## tetragonal Zn<sub>7</sub>TaHf<sub>7</sub>C (space group I4mm)
ML-r2SCAN results
average linear thermal expansion coefficient at 300 K: 8.8 ppm/K

## orthorhombic Al<sub>5</sub>Zn<sub>2</sub>Ba (space group Immm)
ML-r2SCAN results
average linear thermal expansion coefficient at 300 K: 16.1 ppm/K

## orthorhombic CdNi<sub>2</sub>Y<sub>2</sub> (space group Immm)
ML-r2SCAN, quasi-harmonic to first order results
r2SCAN-calculated average linear thermal expansivity at T = 300 K: 13.2 ppm/K

## orthorhombic bismuth orthoborate (space group Pnma)
ML-r2SCAN+rVV10, quasi-harmonic to first order results
r2SCAN-calculated average linear thermal expansivity at T = 300 K: 10.5 ppm/K